crystal & symmetry & method & long-wavelength birefringence \\
\hline
C10H5ClF2N2CaS & P-1 & ML-r2SCAN+rVV10 shifted to the HSE06 gap & 0.48 \\